Approximate values from a learned model for materials that may not exist (not simulated directly)

Formula  Space group  Method  Result
Mg2InPSe2  P3m1  ML-r²SCAN+rVV10  hole effective mass 0.97 m_0
tricalcium phosphate (Ca₃(PO₄)₂)  P2₁/c  ML-r2SCAN  hole effective mass 9.6 m_0
Li₂NiHfO₄  P2/m  ML-r2SCAN  hole effective mass 2.13 m_0
MnGa2Te2S2  C2  ML-r2SCAN  hole effective mass 1.16 m_0
CsCaZrF₇  Cmcm  ML-r2SCAN  hole effective mass 16.0 m_0
MgNb₂Rh₃Sb₃  P1  ML-r2SCAN  hole effective mass 1.29 m_0
Ca₄SnO₅  P2₁/c  ML-r2SCAN  hole effective mass 0.91 m_0
Cd₅Sn₂O₈F₂  P2₁/c  ML-r2SCAN  hole effective mass 3.21 m_0
Be₃Al₂F₁₂  R-3c  ML-r2SCAN  hole effective mass 12.3 m_0
MgGa2O4  Pnma  ML-r2SCAN  hole effective mass 3.10 m_0
Na₅Ni₃Rh₂O₁₀  P1  ML-r²SCAN+U  hole effective mass 6.5 m_0
Cs₈Cr₃TeO₁₆  Pm  ML-r²SCAN+U  hole effective mass 26.8 m_0
Cs₃AtO₄  P2₁/c  ML-r²SCAN+rVV10  hole effective mass 4.2 m_0
Ag₂Ni₃F₈  C2/m  ML-r²SCAN+U  hole effective mass 6.4 m_0
Bi₂(HPO₃)₃  P6₃/m  ML-r2SCAN  hole effective mass 2.26 m_0
BaCaY₂S₅  P2/m  ML-r2SCAN  hole effective mass 0.87 m_0
NaCuAsO₄  P2₁/c  ML-r2SCAN  hole effective mass 8.9 m_0
RaSrZnO₃  Cmcm  ML-r2SCAN  hole effective mass 2.44 m_0
tricalcium tungstate (Ca₃WO₆)  R-3  ML-r²SCAN+rVV10, without spin-orbit coupling, averaged at 300 K, over all directions  average hole effective mass 5.8 m_0
Cs₂RbVBr₆  Fm-3m  ML-r²SCAN+U  hole effective mass 8.4 m_0
Cs₂Pd(SeO₄)₂  P-1  ML-r2SCAN  hole effective mass 17.5 m_0
CsZnInI₄  P2₁/m  ML-r²SCAN+rVV10  hole effective mass 1.04 m_0
C₁₈H₁₈N₂O  P-1  ML-r²SCAN+rVV10  hole effective mass 9.7 m_0
RbCa₄B₃N₆  Im-3m  ML-r2SCAN  hole effective mass 1.01 m_0
Rb2CoTe2  Ibam  ML-r²SCAN+rVV10  hole effective mass 3.3 m_0
C20H14N6PdS4  P-1  ML-r²SCAN+rVV10  hole effective mass 7.1 m_0
BaZn₁₅S₁₆  Pm  ML-r2SCAN  hole effective mass 1.17 m_0
ordered K₀.₅Li₀.₅Mg₀.₅Cd₀.₅Br₃  P-1  ML-r²SCAN+rVV10  hole effective mass 3.5 m_0
cadmium hydrazinium sulfate (Cd(N₂H₅)₂(SO₄)₂)  P-1  ML-r²SCAN+rVV10  hole effective mass 8.2 m_0
Li₃ScF₆  P-3c1  ML-r2SCAN  hole effective mass 9.6 m_0
Ag₆SnWS₈  F-43m  ML-r2SCAN  hole effective mass 0.95 m_0
NaCu₂SnF₉  R3c  ML-r2SCAN  hole effective mass 12.1 m_0